Values estimated by a neural network for possibly hypothetical materials:

ML-r²SCAN+rVV10 run on a-La0.38Al0.24Si0.24Zr0.14O1.69 (remark: a learned potential made the glass) finished: formation energy E_f = -3.47 eV atom⁻¹
ML-r²SCAN run on amorphous Y80Cu13Nb7 oxynitride with 28% N (remark: a learned potential made the glass) finished: zero-frequency dielectric constant = 20.6
ML-r²SCAN run on TiPtLa (Pnma) (remark: without LO-TO splitting) finished: highest phonon wavenumber at q = 0 (without LO–TO splitting) = 223 cm-1
ML-r²SCAN with hybrid band edges run on a-Sm0.6Ga0.4O1.5/single-layer WS2 gate stack (remark: a learned potential made the glass; this method failed a lab check; 4f levels left out) finished: ΔEc (insulator relative to the semiconductor) = 2.20 eV